Machine-learning estimates, not calculations

| compound | theory | remark | ideal work of separation [J/m^2] |
|---|---|---|---|
| cubic ZnSe(110) with a tetragonal BaNb4O6(001) overlayer | surrogate r2SCAN+rVV10 | this method failed a lab check: work of separation | 0.64 |
| tetragonal TiGa3(112) with an orthorhombic CrB(010) overlayer | surrogate r2SCAN+rVV10 | - | 4.04 |